Machine-learning estimates, not calculations

surrogate r2SCAN+rVV10 predicts that a film of PtAl(110) on Mo3Al2C(110) has an ideal work of separation (W_sep) of 4.2 J/m2.
surrogate r2SCAN+rVV10 predicts that a film of HfH2(112) on Li2ZrF6(10-11) (remark: this method failed a lab check: work of separation) has an ideal work of separation (W_sep) of 0.7 J/m2.
surrogate r2SCAN+rVV10 gives a film of ZrS(001) on Re(0001) an ideal work of separation (W_sep) of 2.2 J/m2.
surrogate r2SCAN+rVV10 gives a film of Ni(111) on Nb3Ge(100) an ideal work of separation (W_sep) of 3.9 J/m2.
surrogate r2SCAN+rVV10 gives a film of Rb2Se(110) on ThNiSn(110) an ideal work of separation (W_sep) of 0.9 J/m2.
surrogate r2SCAN+rVV10 predicts that a film of RuSe2(100) on Pb2ZrTiO6(110) [perovskite (100)] has an ideal work of separation (W_sep) of 0.8 J/m2.
surrogate r2SCAN+rVV10 predicts that a film of HoS(100) on Zn(0001) has an ideal work of separation (W_sep) of 1.2 J/m2.
surrogate r2SCAN+rVV10 gives Ni(001) on Sr-ended SrVO3(001) (cubic perovskite structure) (remark: this method has passed no lab check, and failed one on pairs that react) a separation work of 1.4 J/m2.
surrogate r2SCAN+rVV10 predicts that the diamond-structured C(110)/Ce(001) interface (remark: this method failed its lab check) has a separation work of 4.3 J/m2.
surrogate r2SCAN+rVV10 gives a film of bcc W(100) on RbTmO2(10-14) (remark: this method failed a lab check: work of separation) an ideal work of separation (W_sep) of 1.8 J/m2.
surrogate r2SCAN+rVV10 predicts that a film of TaRu(110) on TaIr3(111) has an ideal work of separation (W_sep) of 5.6 J/m2.
surrogate r2SCAN+rVV10 predicts that a film of Ru2Si(001) on CaCN2(11-20) (remark: this method failed a lab check: work of separation) has an ideal work of separation (W_sep) of 1.1 J/m2.